{"compound": "sodium rhenium fluoride (NaReF8)", "space_group": "P4/nmm", "method": "ML-r²SCAN", "predicted smallest same-k valence-to-conduction gap with SOC [eV]": 2.30}
{"compound": "orthorhombic inverse perovskite Ca3GeO", "space_group": "Pnma", "system": "at a temperature of 300 K", "method": "ML-r²SCAN", "phonon thermal conductivity [W/m-K]": 2.70}
{"compound": "BiLuS3", "space_group": "Pnma", "method": "ML-r2SCAN+rVV10 and r2SCAN", "m_pol (holes) [m_e]": 1.39}
{"compound": "a-Ga0.39Ti0.33Hf0.2Si0.08O1.805", "method": "ML-r2SCAN+rVV10", "remark": "a learned potential made the glass", "average bond length [Å]": 1.945}